Machine-learning estimates, not calculations

When Fm-3m LaTe(100) on I41md TaAs(101) is calculated with ML-r2SCAN+rVV10, the interfacial work of separation is 2.03 J m⁻².